ML-DFT-r2SCAN gives orthorhombic Ni$_3$Co$_3$GaZn$_2$Ti$_3$ (space group Cmmm, No. 65) a transverse sound speed of 3.3 km/s.

ML-DFT-r2SCAN gives tetragonal CuPdAs (space group P4/nmm, No. 129) a transverse sound speed of 1.5 km/s.

ML-DFT-r2SCAN gives monoclinic GaSc$_4$Ag$_2$ (space group C2/m, No. 12) a transverse sound speed of 2.5 km/s.

ML-DFT-r2SCAN predicts that Ba2SrZn11In4Sb6 (space group P6/mmm) has a transverse sound speed of 2.0 km/s.

ML-r2SCAN+U predicts that Pr3Pb2O6 (space group I4/mmm) has a transverse sound speed of 1.9 km/s.

ML-DFT-r2SCAN gives orthorhombic PtRhGe$_2$ (space group Pmc2$_1$, No. 26) a transverse sound speed of 2.6 km/s.

ML-DFT-r2SCAN gives tetragonal Cu$_4$Pd$_4$Ta (space group I4/mmm, No. 139) a transverse sound speed of 2.4 km/s.

ML-DFT-r2SCAN predicts that cubic AlFe$_2$Mg (space group Fm$\bar{3}$m, No. 225) has a transverse sound speed of 3.1 km/s.

ML-DFT-r2SCAN predicts that VCrMnSi (space group P4/mmm) has a transverse sound speed of 4.3 km/s.

ML-DFT-r2SCAN gives hexagonal Pt$_3$BaSi$_2$ (space group P6/mmm, No. 191) a transverse sound speed of 1.7 km/s.

ML-DFT-r2SCAN predicts that hexagonal Cu$_8$Ga$_8$LaSi$_3$ (space group P$\bar{6}$2m, No. 189) has a transverse sound speed of 2.6 km/s.

ML-DFT-r2SCAN gives tetragonal Bi$_3$Ti$_4$ (space group I4/mmm, No. 139) a transverse sound speed of 1.8 km/s.

ML-DFT-r2SCAN predicts that Mn4Co5P3Rh3 (space group P31m) has a transverse sound speed of 3.3 km/s.

ML-DFT-r2SCAN predicts that orthorhombic HfH (space group Pmma, No. 51) has a transverse sound speed of 2.2 km/s.

ML-DFT-r2SCAN gives tetragonal PtIr$_4$Y$_2$Ge$_3$ (space group P$\bar{4}$m2, No. 115) a transverse sound speed of 2.0 km/s.

ML-DFT-r2SCAN gives monoclinic La$_{14}$ZrGe$_6$P$_3$Ir$_7$ (space group Pm, No. 6) a transverse sound speed of 1.9 km/s.

ML-DFT-r2SCAN gives rhombohedral Al$_{11}$Mg$_4$Li$_6$Sr (space group R3m, No. 160) a transverse sound speed of 4.1 km/s.

ML-r2SCAN+U gives rhombohedral Ni$_2$Fe$_3$NbSb$_6$O$_{24}$ (space group R3, No. 146) a transverse sound speed of 3.9 km/s.

ML-DFT-r2SCAN gives orthorhombic Ir$_2$Sr$_3$Si$_3$ (space group Cmcm, No. 63) a transverse sound speed of 2.2 km/s.

ML-r2SCAN+U gives triclinic V$_4$Rh$_3$FeO$_{12}$ (space group P1, No. 1) a transverse sound speed of 3.7 km/s.

ML-r2SCAN+rVV10 predicts that rhombohedral Co$_3$K$_{12}$I$_8$Br$_2$O$_{28}$ (space group R$\bar{3}$, No. 148) has a transverse sound speed of 2.1 km/s.

ML-DFT-r2SCAN gives monoclinic W$_2$Pd$_2$Nb (space group C2/m, No. 12) a transverse sound speed of 2.5 km/s.

ML-r2SCAN+U gives MnIn2HfO6 (space group R3) a transverse sound speed of 2.9 km/s.

ML-r2SCAN+rVV10 predicts that monoclinic YBa$_2$Se$_3$ (space group C2/m, No. 12) has a transverse sound speed of 2.4 km/s.